Machine-learning estimates for real and hypothetical materials

Pt2CuGe [Cmcm, orthorhombic], (010) face
functional: ML-r2SCAN meta-GGA
workfunction: 4.96 eV

film of rhombohedral RbLaO2 (0001) on hexagonal Nd2O3 (01-11), fit 2
functional: ML-r2SCAN+rVV10 with HSE06 band edges
remark: 4f levels left out
VBO (RbLaO2 relative to Nd2O3): 3.89 eV

amorphous Si60Sr31Mg9 oxynitride with 59% N
functional: ML-r2SCAN meta-GGA
remark: a learned potential made the glass
static k value: 10.5

EuSbO4 [P21/c, monoclinic], at 300 K
functional: ML-r2SCAN meta-GGA
monoisotopic lattice thermal conductivity: 5.6 W m⁻¹ K⁻¹

monolayer antimonene on CoSi2(111)
functional: ML-r2SCAN+rVV10
unrelaxed work of separation W_sep: 0.79 J/m2

HfTi2O6 [C2/c, monoclinic], (31-1) face, from the bulk band edges
functional: ML-r2SCAN meta-GGA
VBM depth below vacuum: 7.69 eV

Mg2Cu/GaN (000-1) metal-semiconductor junction
functional: ML-r2SCAN meta-GGA
interface energy per unit area: 0.84 J/m2

film of tetragonal LaOCl (001) on monoclinic Cu2GeS3 (010)
functional: ML-r2SCAN+rVV10 with HSE06 band edges
VBO (LaOCl relative to Cu2GeS3): -2.43 eV

Sr2FeMn4 [I4/mmm, tetragonal], v_Sr⁰ center, Sr-rich
functional: ML-r2SCAN+U
defect formation enthalpy ΔHf: 1.95 eV

BaNa4Ti2Os2F25 [I41/a, tetragonal]
functional: ML-r2SCAN meta-GGA
valence-band hole effective mass: 44 m_0

MgGa2Si2 [P-3m1], (01-11) surface
functional: ML-r2SCAN meta-GGA
workfunction: 4.12 eV

Na3SBr [Cmcm, orthorhombic], (100) face
functional: ML-r2SCAN meta-GGA
surface energy: 0.36 J/m2

Cs3SbF6 [C2/c, monoclinic], v_F center
functional: ML-DD-RSH-CAM
remark: further charges may be stable
ε(+/0) − Ev: 5.28 eV

Cs4BaSrBeF10 [P21/c]
functional: ML-r2SCAN meta-GGA
compression modulus: 33.0 GPa

Nd2O2Se [P-3m1], iron incorporated on the neodymium sublattice
functional: ML-HSE06 hybrid DFT
remark: further charges may be stable; 4f levels left out
ε(+/0) − Ev: 0.01 eV

Cs2LiRhH6 [P-3m1, trigonal]
functional: ML-r2SCAN+rVV10
remark: without LO-TO splitting
highest optical phonon frequency at Γ: 1865 cm-1

ML SnSe2/Pt3Sn (111)
functional: ML-r2SCAN+rVV10 with HSE06 band edges
remark: this method failed a lab check
Ec − EF at the interface: 0.01 eV

MnNbZn2Ni10 [I4/mmm, tetragonal]
functional: ML-r2SCAN meta-GGA
formation energy: -0.19 eV atom⁻¹

Ge2SeS [R3, rhombohedral]
functional: ML-r2SCANh
static relative permittivity: 13.2

Ca2Zn3Ga2Rh [P-6m2]
functional: ML-r2SCAN meta-GGA
plasma frequency: 4.85 eV

DyHf4N6 [Cmcm, orthorhombic], (021) face
functional: ML-r2SCAN meta-GGA
workfunction: 3.41 eV

Ba3LaPrCoAs6 [P2/c, monoclinic]
functional: ML-r2SCAN meta-GGA
remark: 4f levels left out
estimated bandgap: 0.00 eV

non-crystalline In25Zn11.9Al5.5O57.6
functional: ML-r2SCAN+rVV10
remark: a learned potential made the glass
density: 6.15 g/cm3

Mg2SbBr [Cmcm]
functional: ML-r2SCAN+rVV10
formation energy: -0.85 eV atom⁻¹